Surrogate-model predictions

[surrogate HSE06] HfO2 (hafnium(IV) oxide) (#29), nickel-carbon pair (Ni_{i}–C_{i}): binding energy (positive if they attract) (C_i(+4) + Ni_i(+2) → C_i–Ni_i(+6)) = -1.26 eV